Predictions of a model fitted to DFT for possibly hypothetical materials

Calculations on BaLa8Ni4 (I4/m) with ML-r2SCAN yield an elastic constant C$_{33}$ of 44 GPa.
Calculations on Ba2Zn2As2O (C2/m) with ML-r2SCAN yield an elastic constant C$_{33}$ of 89 GPa.
With ML-r2SCAN, we obtain for Zr$_2$MnRu (P4/mmm, no. 123) an elastic constant C$_{33}$ of 194 GPa.
Calculations on Rb$_2$Fe$_3$TeAs$_3$ (C2/c, no. 15) with ML-r2SCAN yield an elastic constant C$_{33}$ of 48 GPa.